hexagonal Fe6GeB2 (P-62m), neutral V_B center, at the B-rich extreme by ML-r2SCAN meta-GGA -> formation energy 1.35 eV
orthorhombic TiAl6Ga3Te9S2 (Pmm2), V_Al center by ML-DD-RSH-CAM (remark: further charges may be stable) -> (0/+1) thermodynamic transition level above the valence band edge 0.42 eV
In0.1875Ga0.8125As0.5625P0.4375/Al0.5625Ga0.4375As (substrate: In0.25Al0.75As(001)) by ML-HSE06 + SOC (remark: this method failed a lab check) -> VBO (In0.1875Ga0.8125As0.5625P0.4375 − Al0.5625Ga0.4375As) 0.17 eV
tetragonal KNa7O4 (I-4) by ML-r2SCAN+rVV10 -> incompressibility 44.7 GPa
tetragonal Ga4Mo3Ir2W3 (I-4) by ML-r2SCAN meta-GGA -> unscreened plasma frequency 2.41 eV
tetragonal pentaniobium trisilicide (110) on top of rhombohedral barium hexafluorostannate (01-12) by ML-r2SCAN+rVV10 with HSE06 band edges (remark: this method failed a lab check) -> electron barrier height 0.81 eV
KLiSn2Br3Cl3 (R3) by ML-r2SCAN+rVV10 -> ΔEf -1.42 eV atom⁻¹
monoclinic Ba2Ru3O10 (C2/m) by ML-r2SCAN meta-GGA -> incompressibility 104 GPa
bismuth(0001) bonded to CrB-type niobium monoboride (010) by ML-r2SCAN+rVV10 (remark: this method failed a lab check) -> ideal work of separation (W_sep) 2.10 J/m^2
Hg0.6875Cd0.3125S/In0.375Al0.25Ga0.375As (substrate: InP(110)) by ML-HSE06 + SOC (remark: this method failed a lab check) -> CBO (In0.375Al0.25Ga0.375As − Hg0.6875Cd0.3125S) 0.76 eV
Fm-3m Pt(100) on F-43m AlAs(100), fit 2 by ML-r2SCAN+rVV10 (remark: this method failed a lab check) -> separation work 3.94 J/m^2
monoclinic CaBiAgS3(001) surface (P21/m), from the bulk band edges by ML-r2SCAN meta-GGA -> ionization energy 5.19 eV
1L indium monoselenide supported on cobalt disilicide (111) by ML-r2SCAN+rVV10 with HSE06 band edges (remark: this method failed a lab check) -> electron barrier height 0.74 eV
amorphous silicon calcium aluminum oxynitride (Ca/(Si+Ca+Al) = 0.22, Al/(Si+Ca+Al) = 0.16, N/(N+O) = 0.22) by ML-r2SCAN+rVV10 (remark: a learned potential made the glass) -> density (d) 2.74 g cm⁻³
orthorhombic Cs3SbIn2(In2)2 (Fmm2) by ML-HSE06 hybrid DFT -> ΔEf -0.26 eV atom⁻¹
orthorhombic Pd8In2As(013) surface (Immm) by ML-r2SCAN meta-GGA -> E_vac − EF 4.65 eV
orthorhombic Be3TeSe2 (Imm2) by ML-r2SCAN+rVV10 -> modulus of rigidity (G) 52 GPa
cubic K7LiSi8 (Pa-3) by ML-DFT (PBEsol) -> incompressibility 17.2 GPa
monoclinic Li11Mg2Ga5Al6O24 (C2/m) by ML-r2SCAN0 -> ΔEf -2.68 eV atom⁻¹
a-Si0.5La0.5O1.75 by ML-r2SCAN meta-GGA (remark: a learned potential made the glass) -> low-frequency dielectric constant 14.0
HfMo2 on Si(111), with segregated Ga by ML-r2SCAN with HSE06 band edges (remark: this method failed a lab check) -> electron barrier height 0.42 eV
monoclinic Be2AlSnSbO8 (C2/c) by ML-HSE06 hybrid DFT -> high-frequency dielectric constant ε∞ 3.46
rhombohedral NaLa7Al4Si4As2Te2 (R-3m) by ML-r2SCAN+rVV10 -> ΔEf -1.10 eV atom⁻¹
NaCaBrCl4 (Pnma) by ML-HSEsol (remark: without LO-TO splitting) -> highest Γ-point phonon frequency 303 cm-1